Task: estimate the ML-r²SCAN+rVV10 result for the Co(0001)/single-layer MoSi$_2$N$_4$ contact.
Answer: ideal work of separation (unrelaxed) 0.46 J/m2

Q: What does ML-r²SCAN+rVV10 give for the Td-MoTe$_2$/single-layer MoSe$_2$ contact?
A: The ideal work of separation (unrelaxed) is 0.27 J/m2.

Q: What does ML-r²SCAN+rVV10 give for the Pd(111)/single-layer MoS$_2$ contact?
A: The ideal work of separation (unrelaxed) is 1.46 J/m2.

Task: estimate the ML-r²SCAN+rVV10 result for the TaN(110)/single-layer antimonene contact.
Answer: ideal work of separation (unrelaxed) 2.48 J/m2

Task: estimate the ML-r²SCAN+rVV10 result for monolayer ZrS2 on Y(0001).
Answer: ideal work of separation (unrelaxed) 3.01 J/m2

Q: What does ML-r²SCAN+rVV10 give for the NbC(100)/single-layer PtS$_2$ contact?
A: The ideal work of separation (unrelaxed) is 1.12 J/m2.

Q: What does ML-r²SCAN+rVV10 give for the PdTe$_2$/single-layer HfS$_2$ contact?
A: The ideal work of separation (unrelaxed) is 0.24 J/m2.

Q: What does ML-r²SCAN+rVV10 give for monolayer WSi2N4 on RuAl(110)?
A: The ideal work of separation (unrelaxed) is 0.41 J/m2.

Q: What does ML-r²SCAN+rVV10 give for monolayer HfS2 on Os(0001)?
A: The ideal work of separation (unrelaxed) is 1.40 J/m2.

Task: estimate the ML-r²SCAN+rVV10 result for the Ti$_2$CCl$_2$/single-layer GeS contact.
Answer: ideal work of separation (unrelaxed) 0.25 J/m2

Task: estimate the ML-r²SCAN+rVV10 result for the Re(0001)/single-layer h-BN contact.
Answer: ideal work of separation (unrelaxed) 0.89 J/m2

Q: What does ML-r²SCAN+rVV10 give for the Cu$_3$Au(111)/single-layer h-BN contact?
A: The ideal work of separation (unrelaxed) is 0.41 J/m2.

Task: estimate the ML-r²SCAN+rVV10 result for the PdTe$_2$/single-layer MoSi$_2$N$_4$ contact.
Answer: ideal work of separation (unrelaxed) 0.27 J/m2

Task: estimate the ML-r²SCAN+rVV10 result for monolayer ZrNCl on Rh(110).
Answer: ideal work of separation (unrelaxed) 0.72 J/m2

Q: What does ML-r²SCAN+rVV10 give for the Nb(100)/single-layer SnSe contact?
A: The ideal work of separation (unrelaxed) is 4.55 J/m2.

Q: What does ML-r²SCAN+rVV10 give for the Pb(111)/single-layer α-In$_2$Se$_3$ (tetrahedral In down) contact?
A: The ideal work of separation (unrelaxed) is 0.33 J/m2.